Compound & Symmetry & Functional & Electron mass m* in the basal (ab) plane [mₑ] \\
\hline
NaPaV2O8 & P-3m1, trigonal & ML-r2SCAN & 1.96 \\
La2O2(CN2) & P-3m1, trigonal & ML-r2SCAN & 1.60 \\
Ce2NiSnI2 & P3m1, trigonal & ML-r2SCAN+rVV10 & 1.46 \\
FrRu(SO4)2 & P4/nmm, tetragonal & ML-r2SCAN & 14.1 \\
Fr2KZrOF5 & I4mm, tetragonal & ML-r2SCAN & 0.49 \\
Fr4Cs3H2Au2Br11 & P4/nmm & ML-r2SCAN+rVV10 & 1.06 \\
AgGaTe2 & P-4m2, tetragonal & ML-r2SCAN+rVV10 & 0.067 \\
MgIn2MnF6 & I4/mmm, tetragonal & ML-r2SCAN+U & 0.50 \\
Bi2ZrSnO6 & R3, rhombohedral & ML-r2SCAN+U & 0.88 \\
MgBi14Pb17Se18O21 & P-3m1, trigonal & ML-r2SCAN+rVV10 & 0.245 \\
Mg2AuTaO6 & R-3, rhombohedral & ML-r2SCAN & 1.45 \\
RbMn(SO4)2 & R-3, rhombohedral & ML-r2SCAN & 7.9 \\
Sr2InWO6 & I4/mmm & ML-r2SCAN+U & 2.27 \\
LiNa2InCl6 & R3, rhombohedral & ML-r2SCAN & 0.94 \\
BiDySe3 & R3m, rhombohedral & ML-r2SCAN+rVV10 & 0.40 \\
Ba3Sc2O5Cl2 & I4/mmm, tetragonal & ML-r2SCAN & 0.60 \\